Estimates, from a fitted model

Columns: ML-estimated bulk modulus [GPa]; ML-estimated Debye temperature [K]; ML-estimated Young's modulus [gigapascals]
MgHSe₂, 23 214 29.0
GeP2S6, 14 204 22.1
Ag₁.₆K₀.₄CoScF₇, 63 300 57
divanadium phosphide, 190 570 285
intermetallic Zn₀.₈Au₀.₂, 90 255 97
Ca₂TiSiS₆, 50 353 69
CaSr₀.₀₁Sn₁.₀₁Fe₀.₀₁Ge₀.₉₈O₅, 120 453 132
cobalt monochloride, 30 216 37.9